Si0.375Ge0.625/In0.25Ga0.75As0.6875P0.3125 on GaAs(110); ML-HSE06 with spin–orbit coupling (remark: this method failed a lab check); conduction band offset of In₀.₂₅Ga₀.₇₅As₀.₆₈₇₅P₀.₃₁₂₅ with respect to Si₀.₃₇₅Ge₀.₆₂₅: 0.04 eV
AlGaSb (Al content 75%)/InGaP (In content 75%) interface, coherently strained to (110)-oriented Cd₀.₁₂₅Mg₀.₈₇₅Se; ML-HSE06 with spin–orbit coupling (remark: this method failed a lab check); conduction band offset of In₀.₇₅Ga₀.₂₅P with respect to Al₀.₇₅Ga₀.₂₅Sb: -0.68 eV
GeSn (Sn content 6.25%)/SiGe (Ge content 37.5%) interface, coherently strained to (001)-oriented Si₀.₂₅Ge₀.₇₅; ML-HSE06 with spin–orbit coupling (remark: this method failed a lab check); conduction band offset of Si₀.₆₂₅Ge₀.₃₇₅ with respect to Ge₀.₉₃₇₅Sn₀.₀₆₂₅: -0.37 eV
InGaSb (In content 31.25%)/Hg₀.₁₈₇₅Zn₀.₈₁₂₅S₀.₀₆₂₅Te₀.₉₃₇₅ interface, coherently strained to (001)-oriented In₀.₆₂₅Al₀.₃₇₅As; ML-HSE06 with spin–orbit coupling (remark: this method failed a lab check); conduction band offset of Hg₀.₁₈₇₅Zn₀.₈₁₂₅S₀.₀₆₂₅Te₀.₉₃₇₅ with respect to In₀.₃₁₂₅Ga₀.₆₈₇₅Sb: 0.26 eV
In₀.₆₈₇₅Al₀.₁₈₇₅Ga₀.₁₂₅As/AlPSb (Sb content 50%) interface, coherently strained to (001)-oriented GaSb; ML-HSE06 with spin–orbit coupling (remark: this method failed a lab check); conduction band offset of AlP₀.₅Sb₀.₅ with respect to In₀.₆₈₇₅Al₀.₁₈₇₅Ga₀.₁₂₅As: 0.58 eV
In₀.₀₆₂₅Al₀.₈₇₅Ga₀.₀₆₂₅As/InP interface, coherently strained to (001)-oriented In₀.₈₇₅Al₀.₁₂₅P; ML-HSE06 with spin–orbit coupling (remark: this method failed a lab check); conduction band offset of InP with respect to In₀.₀₆₂₅Al₀.₈₇₅Ga₀.₀₆₂₅As: -0.40 eV
In₀.₁₂₅Ga₀.₈₇₅As₀.₁₂₅Sb₀.₈₇₅/In₀.₄₃₇₅Al₀.₅₆₂₅As₀.₅Sb₀.₅ interface, coherently strained to (001)-oriented GaSb; ML-HSE06 with spin–orbit coupling (remark: this method failed a lab check); conduction band offset of In₀.₄₃₇₅Al₀.₅₆₂₅As₀.₅Sb₀.₅ with respect to In₀.₁₂₅Ga₀.₈₇₅As₀.₁₂₅Sb₀.₈₇₅: 0.25 eV
SiGe (Ge content 90.625%)/Si₀.₅Ge₀.₄₆₈₇₅Sn₀.₀₃₁₂₅ interface, coherently strained to (001)-oriented GaAs; ML-HSE06 with spin–orbit coupling (remark: this method failed a lab check); conduction band offset of Si₀.₅Ge₀.₄₆₈₇₅Sn₀.₀₃₁₂₅ with respect to Si₀.₀₉₃₇₅Ge₀.₉₀₆₂₅: -0.25 eV
ZnCdSe (Zn content 6.25%)/MgSe interface, coherently strained to (001)-oriented InP; ML-HSE06 with spin–orbit coupling (remark: this method failed a lab check); conduction band offset of MgSe with respect to Zn₀.₀₆₂₅Cd₀.₉₃₇₅Se: 1.27 eV
GaAsSb (Sb content 12.5%)/InGaAs (In content 12.5%) interface, coherently strained to (110)-oriented GaAs; ML-HSE06 with spin–orbit coupling (remark: this method failed a lab check); conduction band offset of In₀.₁₂₅Ga₀.₈₇₅As with respect to GaAs₀.₈₇₅Sb₀.₁₂₅: -0.10 eV
Sn/SiGe (Ge content 21.875%) interface, coherently strained to (110)-oriented AlAs; ML-HSE06 with spin–orbit coupling (remark: this method failed a lab check); conduction band offset of Si₀.₇₈₁₂₅Ge₀.₂₁₈₇₅ with respect to Sn: -0.03 eV
Si0.6875Ge0.3125/Si0.125Ge0.875 on Si0.5Ge0.5(001); ML-HSE06 with spin–orbit coupling (remark: this method failed a lab check); conduction band offset of Si₀.₁₂₅Ge₀.₈₇₅ with respect to Si₀.₆₈₇₅Ge₀.₃₁₂₅: 0.38 eV